- β-Al0.75Ga1.25O3/β-Al1.5In0.5O3 on β-Ga2O3(−201): an ML model of a dielectric-dependent hybrid+SOC (remark: this method failed a lab check) valence-band edge of β-Al₀.₇₅Ga₁.₂₅O₃ above that of β-Al₁.₅In₀.₅O₃ -0.06 eV
- interface of PbTiO₃ with YₓBi₁₋ₓScO₃ (x = 0.5) grown on LSAT(001): an ML model of a dielectric-dependent hybrid+SOC (remark: this method failed a lab check) valence-band edge of PbTiO₃ above that of Y₀.₅Bi₀.₅ScO₃ 0.15 eV
- interface of BaTiO₃ with LaGaO₃ grown on NaNbO₃(001): an ML model of a dielectric-dependent hybrid+SOC (remark: this method failed a lab check) valence-band edge of BaTiO₃ above that of LaGaO₃ 0.42 eV
- Sr0.5Ca0.5HfO3/Ba0.5Ca0.5TiO3 on SrZr0.25Sn0.75O3(001): an ML model of a dielectric-dependent hybrid+SOC (remark: this method failed a lab check) valence-band edge of Sr₀.₅Ca₀.₅HfO₃ above that of Ba₀.₅Ca₀.₅TiO₃ -0.79 eV
- PbTiO3/Ba0.5Pb0.5TiO3 on K0.5Na0.5NbO3(001): an ML model of a dielectric-dependent hybrid+SOC (remark: this method failed a lab check) valence-band edge of PbTiO₃ above that of Ba₀.₅Pb₀.₅TiO₃ 0.19 eV
- LaScO3/LaGa0.75Sc0.25O3 on KTaO3(001): an ML model of a dielectric-dependent hybrid+SOC (remark: this method failed a lab check) valence-band edge of LaScO₃ above that of LaGa₀.₇₅Sc₀.₂₅O₃ -0.01 eV
- β-Al1.5In0.5O3/β-Al0.5Ga1.5O3 on β-Ga2O3(001): an ML model of a dielectric-dependent hybrid+SOC (remark: this method failed a lab check) valence-band edge of β-Al₁.₅In₀.₅O₃ above that of β-Al₀.₅Ga₁.₅O₃ -0.29 eV
- interface of SrHfₓGe₁₋ₓO₃ (x = 0.5) with LaAlₓSc₁₋ₓO₃ (x = 0.25) grown on NaTa₀.₅Sb₀.₅O₃(001): an ML model of a dielectric-dependent hybrid+SOC (remark: this method failed a lab check) valence-band edge of SrHf₀.₅Ge₀.₅O₃ above that of LaAl₀.₂₅Sc₀.₇₅O₃ -0.60 eV
- interface of KₓNa₁₋ₓTaO₃ (x = 0.5) with KNbₓSb₁₋ₓO₃ (x = 0.5) grown on KNbO₃(001): an ML model of a dielectric-dependent hybrid+SOC (remark: this method failed a lab check) valence-band edge of K₀.₅Na₀.₅TaO₃ above that of KNb₀.₅Sb₀.₅O₃ 0.22 eV
- interface of Ba₀.₅Pb₀.₅Hf₀.₂₅Ti₀.₇₅O₃ with SrZrO₃ grown on BiSc₀.₇₅In₀.₂₅O₃(001): an ML model of a dielectric-dependent hybrid+SOC (remark: this method failed a lab check) valence-band edge of Ba₀.₅Pb₀.₅Hf₀.₂₅Ti₀.₇₅O₃ above that of SrZrO₃ 1.14 eV
- Ca0.5Pb0.5Zr0.5Ge0.5O3/NaSbO3 on PrScO3(001): an ML model of a dielectric-dependent hybrid+SOC (remark: this method failed a lab check) valence-band edge of Ca₀.₅Pb₀.₅Zr₀.₅Ge₀.₅O₃ above that of NaSbO₃ 1.49 eV
- β-In0.25Ga1.75O3/β-Al1.25Ga0.75O3 on β-Al0.5Lu0.5GaO3(001): an ML model of a dielectric-dependent hybrid+SOC (remark: this method failed a lab check) valence-band edge of β-In₀.₂₅Ga₁.₇₅O₃ above that of β-Al₁.₂₅Ga₀.₇₅O₃ 0.19 eV
- interface of LaAlₓSc₁₋ₓO₃ (x = 0.25) with BaHfₓTi₁₋ₓO₃ (x = 0.25) grown on KTaO₃(001): an ML model of a dielectric-dependent hybrid+SOC (remark: this method failed a lab check) valence-band edge of LaAl₀.₂₅Sc₀.₇₅O₃ above that of BaHf₀.₂₅Ti₀.₇₅O₃ 0.01 eV
- β-In0.5Ga1.5O3/β-Al1.25In0.5Ga0.25O3 on β-Al0.25In0.5Ga1.25O3(−201): an ML model of a dielectric-dependent hybrid+SOC (remark: this method failed a lab check) valence-band edge of β-In₀.₅Ga₁.₅O₃ above that of β-Al₁.₂₅In₀.₅Ga₀.₂₅O₃ 0.26 eV
- interface of LaₓBi₁₋ₓLuO₃ (x = 0.5) with PbTiO₃ grown on SrTiO₃(001): an ML model of a dielectric-dependent hybrid+SOC (remark: this method failed a lab check) valence-band edge of La₀.₅Bi₀.₅LuO₃ above that of PbTiO₃ 0.04 eV
- interface of BaHfₓTi₁₋ₓO₃ (x = 0.75) with BaTiO₃ grown on LaScO₃(001): an ML model of a dielectric-dependent hybrid+SOC (remark: this method failed a lab check) valence-band edge of BaHf₀.₇₅Ti₀.₂₅O₃ above that of BaTiO₃ -0.56 eV
- KTaO3/LaAlO3 on LaGaO3(001): an ML model of a dielectric-dependent hybrid+SOC (remark: this method failed a lab check) valence-band edge of KTaO₃ above that of LaAlO₃ -0.24 eV
- interface of β-Al₁.₂₅In₀.₂₅Ga₀.₅O₃ with β-(AlₓGa₁₋ₓ)₂O₃ (x = 0.625) grown on β-Ga₂O₃(−201): an ML model of a dielectric-dependent hybrid+SOC (remark: this method failed a lab check) valence-band edge of β-Al₁.₂₅In₀.₂₅Ga₀.₅O₃ above that of β-Al₁.₂₅Ga₀.₇₅O₃ 0.17 eV
- interface of KₓNa₁₋ₓTaO₃ (x = 0.5) with AgTaₓNb₁₋ₓO₃ (x = 0.75) grown on Ba₀.₅Sr₀.₅TiO₃(001): an ML model of a dielectric-dependent hybrid+SOC (remark: this method failed a lab check) valence-band edge of K₀.₅Na₀.₅TaO₃ above that of AgTa₀.₇₅Nb₀.₂₅O₃ -0.79 eV
- interface of β-Al₀.₇₅In₀.₅Ga₀.₇₅O₃ with β-(InₓGa₁₋ₓ)₂O₃ (x = 0.125) grown on β-Ga₂O₃(010): an ML model of a dielectric-dependent hybrid+SOC (remark: this method failed a lab check) valence-band edge of β-Al₀.₇₅In₀.₅Ga₀.₇₅O₃ above that of β-In₀.₂₅Ga₁.₇₅O₃ 0.08 eV
- interface of Sr₀.₅Pb₀.₅Hf₀.₂₅Ti₀.₇₅O₃ with K₀.₅Ag₀.₅Ta₀.₅Nb₀.₅O₃ grown on Ba₀.₅Sr₀.₅Zr₀.₂₅Ti₀.₇₅O₃(001): an ML model of a dielectric-dependent hybrid+SOC (remark: this method failed a lab check) valence-band edge of Sr₀.₅Pb₀.₅Hf₀.₂₅Ti₀.₇₅O₃ above that of K₀.₅Ag₀.₅Ta₀.₅Nb₀.₅O₃ 0.61 eV
- Ca0.5Pb0.5Zr0.25Hf0.75O3/SrZrO3 on KTaO3(001): an ML model of a dielectric-dependent hybrid+SOC (remark: this method failed a lab check) valence-band edge of Ca₀.₅Pb₀.₅Zr₀.₂₅Hf₀.₇₅O₃ above that of SrZrO₃ 1.55 eV
- interface of β-AlInₓGa₁₋ₓO₃ (x = 0.25) with β-(AlₓGa₁₋ₓ)₂O₃ (x = 0.75) grown on β-AlIn₀.₂₅Ga₀.₇₅O₃(−201): an ML model of a dielectric-dependent hybrid+SOC (remark: this method failed a lab check) valence-band edge of β-AlIn₀.₂₅Ga₀.₇₅O₃ above that of β-Al₁.₅Ga₀.₅O₃ 0.36 eV
- interface of β-(AlₓGa₁₋ₓ)₂O₃ (x = 0.375) with β-AlₓIn₁₋ₓGaO₃ (x = 0.75) grown on β-Al₀.₅In₀.₂₅Ga₁.₂₅O₃(001): an ML model of a dielectric-dependent hybrid+SOC (remark: this method failed a lab check) valence-band edge of β-Al₀.₇₅Ga₁.₂₅O₃ above that of β-Al₀.₇₅In₀.₂₅GaO₃ 0.00 eV
- NaTaO3/LaAl0.75Lu0.25O3 on LaAl0.25Y0.75O3(001): an ML model of a dielectric-dependent hybrid+SOC (remark: this method failed a lab check) valence-band edge of NaTaO₃ above that of LaAl₀.₇₅Lu₀.₂₅O₃ -0.13 eV
- interface of β-Al₁.₂₅In₀.₂₅Ga₀.₅O₃ with β-(InₓGa₁₋ₓ)₂O₃ (x = 0.125) grown on β-Al₀.₂₅Ga₁.₇₅O₃(010): an ML model of a dielectric-dependent hybrid+SOC (remark: this method failed a lab check) valence-band edge of β-Al₁.₂₅In₀.₂₅Ga₀.₅O₃ above that of β-In₀.₂₅Ga₁.₇₅O₃ -0.11 eV
- interface of β-Al₀.₅In₀.₂₅Ga₁.₂₅O₃ with β-Al₁.₂₅In₀.₂₅Ga₀.₅O₃ grown on β-AlIn₀.₅Ga₀.₅O₃(010): an ML model of a dielectric-dependent hybrid+SOC (remark: this method failed a lab check) valence-band edge of β-Al₀.₅In₀.₂₅Ga₁.₂₅O₃ above that of β-Al₁.₂₅In₀.₂₅Ga₀.₅O₃ 0.25 eV
- interface of PbHfₓSn₁₋ₓO₃ (x = 0.75) with K₀.₅Na₀.₅Ta₀.₂₅Nb₀.₇₅O₃ grown on CaZrO₃(001): an ML model of a dielectric-dependent hybrid+SOC (remark: this method failed a lab check) valence-band edge of PbHf₀.₇₅Sn₀.₂₅O₃ above that of K₀.₅Na₀.₅Ta₀.₂₅Nb₀.₇₅O₃ 0.65 eV
- interface of YInO₃ with PbTiO₃ grown on SrTiO₃(001): an ML model of a dielectric-dependent hybrid+SOC (remark: this method failed a lab check) valence-band edge of YInO₃ above that of PbTiO₃ -0.94 eV
- interface of NaNbO₃ with SrHfₓSn₁₋ₓO₃ (x = 0.25) grown on CaHfO₃(001): an ML model of a dielectric-dependent hybrid+SOC (remark: this method failed a lab check) valence-band edge of NaNbO₃ above that of SrHf₀.₂₅Sn₀.₇₅O₃ 0.73 eV
- interface of β-(AlₓGa₁₋ₓ)₂O₃ (x = 0.75) with β-(AlₓGa₁₋ₓ)₂O₃ (x = 0.375) grown on β-Ga₂O₃(010): an ML model of a dielectric-dependent hybrid+SOC (remark: this method failed a lab check) valence-band edge of β-Al₁.₅Ga₀.₅O₃ above that of β-Al₀.₇₅Ga₁.₂₅O₃ -0.15 eV
- BiAl₀.₂₅Sc₀.₇₅O₃/sodium antimonate heterostructure on PbTiO₃(001): an ML model of a dielectric-dependent hybrid+SOC (remark: this method failed a lab check) valence-band edge of BiAl₀.₂₅Sc₀.₇₅O₃ above that of NaSbO₃ 1.56 eV